Values estimated by a neural network (not first-principles results).

Calculations on monolayer TiS3 on a Bi (0001) electrode with ML-r²SCAN+rVV10 yield a work of adhesion W_adh for rigid separation of 0.35 J/m^2.
Calculations on monolayer MoS2 on Cu(111) with ML-r²SCAN+rVV10 yield a work of adhesion W_adh for rigid separation of 1.00 J/m^2.
Calculations on monolayer α-In2Se3 (octahedral In down) on a Pd (100) electrode with ML-r²SCAN+rVV10 yield a work of adhesion W_adh for rigid separation of 2.12 J/m^2.
Calculations on monolayer BiOCl on an AuIn2 (111) electrode with ML-r²SCAN+rVV10 yield a work of adhesion W_adh for rigid separation of 0.27 J/m^2.
Calculations on monolayer antimonene on Pb(111) with ML-r²SCAN+rVV10 yield a work of adhesion W_adh for rigid separation of 0.42 J/m^2.
Calculations on monolayer Bi2Se3 on Mg(10-10) with ML-r²SCAN+rVV10 yield a work of adhesion W_adh for rigid separation of 1.86 J/m^2.
Calculations on monolayer ZrNCl on a NiSi2 (111) electrode with ML-r²SCAN+rVV10 yield a work of adhesion W_adh for rigid separation of 0.27 J/m^2.
With ML-r²SCAN+rVV10, we obtain for monolayer SnO on Au(111) a work of adhesion W_adh for rigid separation of 1.12 J/m^2.
Calculations on monolayer HfSe2 on a Ta2Se electrode with ML-r²SCAN+rVV10 yield a work of adhesion W_adh for rigid separation of 0.38 J/m^2.
With ML-r²SCAN+rVV10, we obtain for monolayer GeS on a Mg (10-10) electrode a work of adhesion W_adh for rigid separation of 0.78 J/m^2.
With ML-r²SCAN+rVV10, we obtain for monolayer BiOCl on TaN(110) a work of adhesion W_adh for rigid separation of 2.50 J/m^2.
Calculations on monolayer WS2 on a ZrSiSe electrode with ML-r²SCAN+rVV10 yield a work of adhesion W_adh for rigid separation of 0.30 J/m^2.
Calculations on monolayer MoTe2 on a RuAl (110) electrode with ML-r²SCAN+rVV10 yield a work of adhesion W_adh for rigid separation of 1.53 J/m^2.
With ML-r²SCAN+rVV10, we obtain for monolayer Bi2Te3 on a NbN (100) electrode a work of adhesion W_adh for rigid separation of 1.02 J/m^2.
Calculations on monolayer GeS on Co(0001) with ML-r²SCAN+rVV10 yield a work of adhesion W_adh for rigid separation of 2.47 J/m^2.
With ML-r²SCAN+rVV10, we obtain for monolayer PtS2 on an Al (110) electrode a work of adhesion W_adh for rigid separation of 1.01 J/m^2.